Estimated by a model fitted to DFT

Within estimated r2SCAN+rVV10, a cubic LaPt₂(111)/wurtzite-derived Mg₂PN₃(100) junction (remark: this method failed a lab check: work of separation) is found to have an interface separation energy of 1.78 J/m^2.
Within estimated r2SCAN+rVV10, P6322 Ni3N(0001) on P-3m1 MgCl2(0001) (remark: this method failed a lab check: work of separation) is found to have an interface separation energy of 0.32 J/m^2.
a cubic V₃Ge(111)/trigonal ZrTe₂(0001) junction was studied in estimated r2SCAN+rVV10, where its interface separation energy equals 2.23 J/m^2.
Within estimated r2SCAN+rVV10, P6/mmm SrAg5(0001) on I4/mcm TiSb2(110) is found to have an interface separation energy of 1.92 J/m^2.
P63/mmc Cd(10-10) on Fm-3m DyH2(110) was studied in estimated r2SCAN+rVV10, where its interface separation energy equals 1.18 J/m^2.
Within estimated r2SCAN+rVV10, an orthorhombic FeAl₆(111)/fcc Al(111) junction is found to have an interface separation energy of 1.81 J/m^2.
an antifluorite Rh₂P(100)/perovskite PrScO₃(001) junction was studied in estimated r2SCAN+rVV10 (remark: this method failed a lab check: work of separation), where its interface separation energy equals 2.1 J/m^2.
a hexagonal SrAg₅(10-10)/cubic ThN(100) junction was studied in estimated r2SCAN+rVV10, where its interface separation energy equals 1.87 J/m^2.
Within estimated r2SCAN+rVV10, a cubic ScAl₃(110)/L12 ThRh₃(110) junction is found to have an interface separation energy of 5.31 J/m^2.
Within estimated r2SCAN+rVV10, a cubic HfW₂(100)/tetragonal Fe₂B(001) junction is found to have an interface separation energy of 5.33 J/m^2.
a hexagonal Ti₅Si₃(10-10)/fcc Ag(111) junction was studied in estimated r2SCAN+rVV10, where its interface separation energy equals 2.77 J/m^2.
Within estimated r2SCAN+rVV10, a cubic ZrRu(100)/ε-Cu₁₅Si₄(110) junction is found to have an interface separation energy of 3.94 J/m^2.